- La2BaO6 (P-31m, No. 162): ML-r2SCAN+rVV10 (remark: without LO-TO splitting) ω_max(Γ) 838 cm^-1
- Ga3SmSi6N12 (P-1, No. 2): ML-r2SCAN (remark: without LO-TO splitting) ω_max(Γ) 1066 cm^-1
- BaAs2O4 (C2): ML-r2SCAN+rVV10 (remark: without LO-TO splitting) ω_max(Γ) 831 cm^-1
- CaGa2Sb2P6O24 (R-3, No. 148): ML-r2SCAN+U (remark: without LO-TO splitting) ω_max(Γ) 1272 cm^-1
- CoLa3O6 (Cmc2_1, No. 36): ML-r2SCAN+U (remark: without LO-TO splitting) ω_max(Γ) 615 cm^-1
- VCrEu2O8 (Immm, No. 71): ML-r2SCAN+U (remark: without LO-TO splitting) ω_max(Γ) 912 cm^-1
- K2Na4Ca3H12 (P-3m1): ML-r2SCAN (remark: without LO-TO splitting) ω_max(Γ) 1248 cm^-1
- ZrCo3O5 (Pca2_1, No. 29): ML-r2SCAN+U (remark: without LO-TO splitting) ω_max(Γ) 668 cm^-1
- niobium oxydiiodide (NbOI2) (C2, No. 5): ML-HSEsol (remark: without LO-TO splitting) ω_max(Γ) 540 cm^-1
- IrLa2Sr (P-1, No. 2): ML-r2SCAN (remark: without LO-TO splitting) ω_max(Γ) 139 cm^-1
- lithium pentafluoroorthotellurate (LiTeOF5) (P-1, No. 2): ML-r2SCAN (remark: without LO-TO splitting) ω_max(Γ) 913 cm^-1
- TaRb3S4 (Pmn2_1, No. 31): ML-r2SCAN (remark: without LO-TO splitting) ω_max(Γ) 445 cm^-1
- HfAg2CdSe4 (I222, No. 23): ML-r2SCAN+rVV10 (remark: without LO-TO splitting) ω_max(Γ) 239 cm^-1
- MgSb (P4/nmm): ML-r2SCAN (remark: without LO-TO splitting) ω_max(Γ) 247 cm^-1
- TiSrGd2O6 (P2_1/c, No. 14): ML-r2SCAN (remark: without LO-TO splitting) ω_max(Γ) 692 cm^-1
- Hf8NiBa18O36 (C2/m, No. 12): ML-r2SCAN (remark: without LO-TO splitting) ω_max(Γ) 734 cm^-1
- ScK3Se3 (P2_13, No. 198): ML-r2SCAN+rVV10 (remark: without LO-TO splitting) ω_max(Γ) 294 cm^-1
- Mn2Mg2TeP2O14 (C2/m, No. 12): ML-r2SCAN+U (remark: without LO-TO splitting) ω_max(Γ) 1036 cm^-1
- GaOSe3 (P2_1/c, No. 14): ML-r2SCAN+rVV10 (remark: without LO-TO splitting) ω_max(Γ) 717 cm^-1
- Ba3Ga2H6P6O18 (R-3, No. 148): ML-r2SCANh (remark: without LO-TO splitting) ω_max(Γ) 2444 cm^-1
- C13H10N2O8 (P-1): ML-r2SCAN (remark: without LO-TO splitting) ω_max(Γ) 3332 cm^-1
- NbBO4 (I4_1/amd, No. 141): ML-r2SCAN+rVV10 (remark: without LO-TO splitting) ω_max(Γ) 996 cm^-1
- BaCeO3 (R-3c): ML-r2SCAN (remark: without LO-TO splitting) ω_max(Γ) 659 cm^-1
- diiron arsenide (Fe2As) (P-3m1, No. 164): ML-r2SCAN (remark: without LO-TO splitting) ω_max(Γ) 269 cm^-1